Y3AlO6 [R-3], interstitial Al, in the growth that favours it most | ML-r2SCAN with HSE06 band edges (remark: further charges may be stable) | defect formation energy at the valence band maximum (q = -1): 10.26 eV